Neural-network predictions:

With ML-r2SCAN, we obtain for Au₃P₁₁ [Cm, no. 8] (at a temperature of 300 K) a cutoff frequency for 90% of the phonon heat transport of 256 cm^-1.